Calculated results with some random noise added

4H-SiC (P63mc), vanadium (V, which isn't a vacancy) on Si's site next to a vacancy of Si | approximate HSE06 (remark: vanadium_Si–v_Si can rearrange into a lower defect) | (−1/−2) thermodynamic transition level above the valence band edge 1.4 eV
Si (Fd-3m), H migration by the interstitial mechanism, diamond-cubic, charge -1 | approximate HSE06 | ΔE_m for 3D migration 0.66 eV
hafnium zirconate (Pc), N_O-W_Hf complex, ordered mixed crystal | approximate HSE06 (remark: a level of N_O–W_Hf may be missing) | binding energy E_b (> 0 is attractive) for Fermi level in the middle of the gap 2.01 eV
quartz (silicon(IV) oxide) (P3₂21), P_Si-P_Si complex | approximate HSE06 | binding energy E_b (> 0 is attractive) for Fermi level at the valence band maximum -0.95 eV
WS2 (P63/mmc), Br migration by the interstitial mechanism, bulk 2H, charge +1 | approximate r²SCAN | energy barrier for migration within the (0 0 1) plane 0.18 eV
rutile germanium(IV) oxide, migration of the Sn interstitial, charge state +2 | approximate r²SCAN (remark: r2SCAN's barrier changed by -0.31 eV from the smaller supercell to the larger, so it may not be converged in the cell's size; In r2SCAN, at the highest saddle, a mostly filled level lies 0.25 eV above the host's conduction edge, so with that method's gap the defect may not hold this charge there) | energy barrier for migration within the (0 0 1) plane 3.32 eV
corundum (aluminum(III) oxide), C_O-V_O complex | approximate HSE06 | binding energy E_b (> 0 is attractive) for neutral pair from neutral constituents 1.63 eV
ZnSe (F-43m), Sc migration by the vacancy mechanism, zinc-blende, on Zn's site, paired with a vacancy of Zn, charge -1 | approximate r²SCAN | ΔE_m for 3D migration 1.66 eV
cubic yttrium sesquioxide (Ia3̄), Si_Y-Oᵢ complex | approximate HSE06 | binding energy E_b (> 0 is attractive) for (Si_Y-Oᵢ)′ formed from Si_Y• + Oᵢ′′ 1.31 eV
α-tin(II) oxide, Ga_Sn-V_Sn complex | approximate HSE06 | binding energy E_b (> 0 is attractive) for neutral pair from neutral constituents 0.89 eV
zincblende GeSi, P_Si-V_Si complex, ordered mixed crystal | approximate HSE06 (remark: P_Si–v_Si can rearrange into a lower defect; P_Si(+1) can rearrange into a lower defect) | binding energy E_b (> 0 is attractive) for (P_Si-V_Si)× formed from P_Si• + V_Si′ 0.3 eV
A-lanthanum sesquioxide, C_O defect | approximate HSE06 (remark: the host may rearrange around C_O(+4); the host may rearrange around C_O(+2)) | (+4/+2) thermodynamic transition level above the valence band edge 2.79 eV
wurtzite gallium mononitride, C_N-Ca_Ga complex | approximate HSE06 | binding energy E_b (> 0 is attractive) for (C_N-Ca_Ga)•• formed from C_N• + Ca_Ga• 2.44 eV
baddeleyite-type hafnium(IV) oxide, Mg_Hf-Cuᵢ complex | approximate HSE06 | binding energy E_b (> 0 is attractive) for (Mg_Hf-Cuᵢ)• formed from Mg_Hf′ + Cuᵢ•• 1.8 eV
tetragonal rutile tin(IV) oxide, Ga_Sn-N_O complex | approximate HSE06 | binding energy E_b (> 0 is attractive) for (Ga_Sn-N_O)′ formed from Ga_Sn′ + N_O× 0.31 eV
Y3Al5O12 (Ia-3d), vanadium migration by the interstitial mechanism, garnet, charge +4, unpaired electrons: 1 | approximate HSE06 (remark: In r2SCAN a form with the displaced host atom further from the guest, or the host further rearranged, lies up to 0.2 eV below the lowest compact form) | ΔE_m for 3D migration 1.15 eV
β-gallium sesquioxide, migration of the N interstitial, charge state +3 | approximate r²SCAN | E_mig along [0 1 0] 1.22 eV
wurtzite zinc monoxide, S_O-S_O complex | approximate HSE06 | binding energy E_b (> 0 is attractive) for (S_O-S_O)× formed from S_O× + S_O× 0.03 eV
ZrO2 (P21/c), Ca migration by the interstitial mechanism, monoclinic, charge +2 | approximate r²SCAN | energy barrier for migration within the (1̄ 0 2) plane 2.15 eV
zincblende cadmium(II) telluride, Cd-vacancy-assisted migration of Cd-site Ni, charge state -2, unpaired electrons: 2 | approximate r²SCAN | ΔE_m for 3D migration 1.34 eV
3C-gallium monophosphide, O_P-Zn_Ga complex | approximate HSE06 | binding energy E_b (> 0 is attractive) for Fermi level in the middle of the gap 1.08 eV
diamond-cubic germanium (Fd3̄m), C_Ge-V_Ge complex | approximate HSE06 | binding energy E_b (> 0 is attractive) for (C_Ge-V_Ge)× formed from C_Ge× + V_Ge× 0.18 eV
2H-moly disulfide (P6₃/mmc), V_Mo-Hᵢ complex | approximate HSE06 | binding energy E_b (> 0 is attractive) for (V_Mo-Hᵢ)× formed from V_Mo′ + Hᵢ• 1.63 eV
C (Fd-3m), Sn on C's site next to interstitial C | approximate HSE06 (remark: Sn_C–C_i(+1) may not be converged; Sn_C–C_i(0) may not be converged) | (+1/0) thermodynamic transition level above the valence band edge 0.8 eV